These calculated values have been blurred a little, so none is exact.

Going by approximate HSE06 with spin–orbit coupling, the hole barrier from the first layer into the second for the interface of Si0.15625Ge0.78125Sn0.0625 with Ge on a (001) Ge substrate should be -0.1 eV.
Checked the approximate HSE06 with spin–orbit coupling hole barrier from the first layer into the second for the interface of In0.9375Al0.0625As with GaAs0.25Sb0.75 on a (001) GaSb substrate and got about -0.6 eV.
The approximate HSE06 with spin–orbit coupling result for the hole barrier from the first layer into the second of the interface of GaAs0.1875P0.8125 with AlP on a (001) GaP substrate is 0.6 eV.
If you need the hole barrier from the first layer into the second for the interface of PbZr0.25Ge0.75O3 with K0.5Na0.5TaO3 on a (001) K0.5Na0.5TaO3 substrate, approximate dielectric-dependent hybrid with spin–orbit coupling gives 0.83 eV.
